Estimates for ideal, clean interfaces

Crystal, Functional, Work of separation [J/m^2]
Pm-3m Ni3Ge(111) on Fm-3m TiC(100), estimated r²SCAN+rVV10, 2.8